Estimates, from a fitted model

Each compound, then its ML-estimated lattice constant a [nm]
cubic InFe3C (indium iron carbide) [Pm-3m], 0.391
tetragonal DySiV [P4/nmm], 0.393
GaSb3PtS7 [P63], 0.84
rhombohedral Cu0.1125Ag0.0375Bi2S3 (copper silver bismuth sulfide) [R-3m], 0.607
Gd2Ga1.525Al1.525Ge3 [R-3c], 0.517
cubic intermetallic Fe2Au [Fd-3m], 0.467
rhombohedral TlFeO2 (thallium iron oxide) [R-3m], 0.397
CoPb [Pm-3m], 0.447